Machine-learning estimates, not calculations

surrogate r2SCAN+rVV10 run on HgIn(10-14)/tetragonal MoO2(100) junction finished: ideal work of separation = 0.78 J/m^2
surrogate r2SCAN+rVV10 run on α-W(110)/TiAl3(001) junction finished: ideal work of separation = 5.29 J/m^2
surrogate r2SCAN+rVV10 run on tetragonal MoO2(101)/WC(10-11) junction finished: ideal work of separation = 3.79 J/m^2
surrogate r2SCAN+rVV10 run on Pm(0001)/Ru2Si(001) junction finished: ideal work of separation = 3.71 J/m^2
surrogate r2SCAN+rVV10 run on LaOS(111)/AgBr(110) junction finished: ideal work of separation = 0.69 J/m^2
surrogate r2SCAN+rVV10 run on Mo2GaC(0001)/CaO2H2(0001) junction (remark: this method failed a lab check: work of separation) finished: ideal work of separation = 0.74 J/m^2
surrogate r2SCAN+rVV10 run on Ni(111) deposited on OsB2(110) (ruthenium diboride structure) (remark: this method has passed no lab check, and failed one on pairs that react) finished: ideal work of separation = 4.12 J/m^2
surrogate r2SCAN+rVV10 run on TaMoN(001)/AlGaN2(110) [wurtzite (10-10)] junction (remark: this method failed a lab check: work of separation) finished: ideal work of separation = 1.9 J/m^2
surrogate r2SCAN+rVV10 run on Ta(110)/Co2FeSi(100) junction finished: ideal work of separation = 5.25 J/m^2
surrogate r2SCAN+rVV10 run on Au(111)/hexagonal ZnS(10-10) junction (remark: this method failed a lab check: work of separation) finished: ideal work of separation = 0.9 J/m^2
surrogate r2SCAN+rVV10 run on OsSb2(110)/tetragonal GeO2(110) junction finished: ideal work of separation = 0.49 J/m^2
surrogate r2SCAN+rVV10 run on Fe3O4(111)/Ba2ZrO4(001) junction (remark: this method failed a lab check: work of separation) finished: ideal work of separation = 1.27 J/m^2